| compound | space group | functional | remark | predicted band-gap energy [eV] |
|---|---|---|---|---|
| La4As3PS12 | P-31m | ML-r²SCAN+rVV10 | - | 1.4 |
| La8Mg2Ga3Si4Au | Pm | ML-DFT-r2SCAN | - | 0.0 |
| Ga2Si | I4/mcm, No. 140 | ML-optB86b-vdW | - | 0.0 |
| RbSc26C20 | Fm-3m, No. 225 | ML-DFT-r2SCAN | - | 0.0 |
| Cu(NH3)F2 | R3m, No. 160 | ML-r²SCAN+D4 | - | 1.4 |
| CoGa2Sb6 | P-31m, No. 162 | ML-DFT-r2SCAN | - | 0.0 |
| Sc5S8 | C2/m, No. 12 | ML-DFT-r2SCAN | - | 0.0 |
| BiTa3O6 | P63/mcm | ML-DFT-r2SCAN | - | 0.0 |
| C8H8Cu2N8 | P21/c | ML-r²SCAN+rVV10 | - | 2.4 |
| Ga16BiAs15 | P3m1, No. 156 | ML-DFT-r2SCAN | - | 0.4 |
| Tb2Ir2In | C2/c, No. 15 | ML-DFT-r2SCAN | 4f levels left out | 0.0 |
| Bi5AlSnO12 | C2, No. 5 | ML-DFT-r2SCAN | - | 1.3 |
| V4MnRu | P4/mmm, No. 123 | ML-DFT-r2SCAN | - | 0.0 |
| LiAg2Bi3Se3O3 | P-1, No. 2 | ML-DFT-r2SCAN | - | 1.2 |
| Mo4Ir | P21/c | ML-DFT-r2SCAN | - | 0.0 |
| Li2GeSe3 | P21/c, No. 14 | ML-r²SCAN+rVV10 | - | 2.0 |